Approximate values: calculated results with some random noise added.

When a film of hexagonal Ru(10-11) on zircon-type ZrSiO4(110) (remark: this method failed a lab check: a barrier's change between two metals on one substrate) is treated with approximate r2SCAN+rVV10 with HSE06 band edges, the hole barrier is about 4.15 eV.
Note on Pm-3m FeCo(110) on Pmc21 ScAlN2(110) [wurtzite (10-10)] (remark: this method failed a lab check: a barrier's change between two metals on one substrate): hole barrier with approximate r2SCAN+rVV10 with HSE06 band edges is about 2.45 eV.
For the hole barrier of Yb3Si5 on a GaN(000-1) substrate (remark: this method failed its lab check), approximate r2SCAN with HSE06 band edges yields 2.53 eV.
The approximate r2SCAN with HSE06 band edges result for the hole barrier of HfH2 on a 3C-SiC(110) substrate (remark: this method failed its lab check) is about 1.07 eV.
Note that the approximate r2SCAN with HSE06 band edges hole barrier for VNi2 on an AlGaN2(0001) substrate (remark: this method failed its lab check) is about 2.8 eV.
